Properties predicted by machine learning for real and hypothetical materials (not simulated directly).

formula  functional  remark  metal gate effective work function [eV]
W3Ga in contact with Al2O3  ML-r2SCAN  a learned potential made the glass; this method failed a lab check  4.14